Estimates for ideal, clean interfaces

Calculations on Pnma Cr3C2(001) on P4mm BaTiO3(100) with ML-estimated r²SCAN+rVV10 (remark: this method failed a lab check: work of separation) yield a work of separation (WoS) of 3.41 J m-2.

Calculations on hexagonal Co(0001) grown on RuO₂(110) with ML-estimated r²SCAN+rVV10 yield a work of separation (WoS) of 2.45 J m-2.